ML estimates for materials that may not exist (not simulated directly).

- Ir (001) coating on cubic perovskite-structured KMgF3 (110): ML-r2SCAN+rVV10 (remark: this method failed a lab check) work of separation 0.7 J m-2
- Cr (110) coating on Si-ended W5Si3-structured W5Si3 (110): ML-r2SCAN+rVV10 (remark: this method failed a lab check) work of separation 4.0 J m-2
- Ni (001) coating on rock salt-structured NbC (110): ML-r2SCAN+rVV10 (remark: this method failed a lab check) work of separation 4.5 J m-2
- Ru (0001) coating on Ta-ended CuAl2-structured Ta2B (001): ML-r2SCAN+rVV10 (remark: this method failed a lab check) work of separation 5.9 J m-2
- In (101) coating on anti-CdI2-structured Nb2C (01−12): ML-r2SCAN+rVV10 (remark: this method failed a lab check) work of separation 2.7 J m-2
- Ni (001) coating on TaN-ended ε-Fe2N-structured Ta2N (−12−11): ML-r2SCAN+rVV10 (remark: this method failed a lab check) work of separation 4.6 J m-2
- Pd (111) coating on rock salt-structured ZrN (001): ML-r2SCAN+rVV10 (remark: this method failed a lab check) work of separation 3.6 J m-2
- Co (0001) coating on anti-CdI2-structured Nb2C (01−11): ML-r2SCAN+rVV10 (remark: this method failed a lab check) work of separation 4.0 J m-2
- Al3Sc(111) on V-ended V2AlC(0001) (211 MAX structure): ML-r2SCAN+rVV10 (remark: this method failed a lab check) work of separation 4.0 J m-2
- Ni(001) on VN(001) (rock salt structure): ML-r2SCAN+rVV10 (remark: this method failed a lab check) work of separation 2.8 J m-2
- Ru(0001) on B-ended MgB2(10−14) (aluminium diboride structure): ML-r2SCAN+rVV10 (remark: this method failed a lab check) work of separation 3.6 J m-2
- Bi(0001) on LaAlO3(10−14) (rhombohedral perovskite structure): ML-r2SCAN+rVV10 (remark: this method failed a lab check) work of separation 0.4 J m-2
- TiN(001) on B-ended ScB2(11−21) (aluminium diboride structure): ML-r2SCAN+rVV10 (remark: this method failed a lab check) work of separation 2.4 J m-2
- Na (110) coating on wurtzite-structured AlN (10−10): ML-r2SCAN+rVV10 (remark: this method failed a lab check) work of separation 1.0 J m-2
- Cu (001) coating on In2O3 (110) (bixbyite type): ML-r2SCAN+rVV10 (remark: this method failed a lab check) work of separation 1.7 J m-2
- CuZn(110) on IrSi(011) (MnP structure): ML-r2SCAN+rVV10 (remark: this method failed a lab check) work of separation 2.8 J m-2
- Bi(0001) on Sn-ended CaSnO3(010) (orthorhombic perovskite structure): ML-r2SCAN+rVV10 (remark: this method failed a lab check) work of separation 0.6 J m-2
- TiAl (101) coating on rock salt-structured HfC (110): ML-r2SCAN+rVV10 (remark: this method failed a lab check) work of separation 4.5 J m-2
- Cd (0001) coating on B-ended aluminium diboride-structured TiB2 (0001): ML-r2SCAN+rVV10 (remark: this method failed a lab check) work of separation 2.2 J m-2
- TiN (001) coating on orthorhombic perovskite-structured LaInO3 (100): ML-r2SCAN+rVV10 (remark: this method failed a lab check) work of separation 1.9 J m-2
- Sr (111) coating on pseudobrookite-structured Ta3N5 (011): ML-r2SCAN+rVV10 (remark: this method failed a lab check) work of separation 1.6 J m-2
- Ni (001) coating on lithiophosphate-structured Li3PO4 (010): ML-r2SCAN+rVV10 (remark: this method failed a lab check) work of separation 0.8 J m-2
- Fe (110) coating on C (0001) (graphite type): ML-r2SCAN+rVV10 (remark: this method failed a lab check) work of separation 0.7 J m-2
- In(101) on Al-ended Ti2AlN(0001) (211 MAX structure): ML-r2SCAN+rVV10 (remark: this method failed a lab check) work of separation 1.5 J m-2